# Values estimated by a neural network for possibly hypothetical materials (not first-principles results)

formula & symmetry & system & method & result \\
\hline
Sb₃AsO₆ & P-1 & at 300 K & ML-r²SCAN & isotopically pure lattice thermal conductivity 1.30 W/mK \\
K₂BSO₄F₃ & P-1 & at 300 K & ML-r²SCAN & isotopically pure lattice thermal conductivity 0.76 W/mK \\
ordered In₀.₁₂₅Ga₀.₈₇₅P & F-43m & at 300 K & ML-r2SCAN+rVV10 & isotopically pure lattice thermal conductivity 62 W/mK \\
Li₃SiSe₄ & P-1 & - & ML-r2SCAN+rVV10 & isotopically pure average lattice thermal conductivity at 300 K (r2SCAN, BTE) 1.12 W/mK \\